# Surrogate-model predictions for known or invented materials (not simulated directly)

At the ML-r2SCAN+U level, Cu3Mn4O12 (space group R-3) shows a modulus of hydrostatic compression of 216 GPa. At the ML-r2SCAN+rVV10 with HSE06 band edges level, the hexagonal Ti2AlC(0001)/orthorhombic GeF2(100) interface (remark: this method failed a lab check) shows a p-type barrier height of 2.62 eV. At the ML-r²SCAN level, ZrAgPd6 (space group C2/m) shows an interband imaginary permittivity ε″ at 0.5 eV of 58. At the ML-r2SCAN+rVV10 shifted to the HSE06 gap level, Sn4OSe3 (space group Pmn21) shows a birefringence (λ = 589 nm) of 0.82. According to ML-r²SCAN, V4GeCO12 (space group R3m) has a spin-wave bandwidth of 43 meV. According to ML-r2SCAN shifted to the HSE06 gap, Sc2Sn2O7 (space group Pmmn) has a refractive index along the c axis at 589 nm of 2.01. According to ML-r²SCAN, Y2Ir3PtSi4 (space group P-4m2) has a plasmonic quality factor −ε1/ε2 at 633 nm of 0.27. According to ML-r²SCAN, MgW2Ir3 (space group P4/mmm) has a figure of merit ρ0λ of 8.7 ×10⁻¹⁶ Ω m².